Surrogate-model predictions

| formula | functional | remark | work of interfacial separation [J/m²] |
|---|---|---|---|
| Pnnm PtGe2(010) on F-43m ZnTe(100) | ML-predicted r2SCAN+rVV10 | this method failed a lab check: work of separation | 0.7 |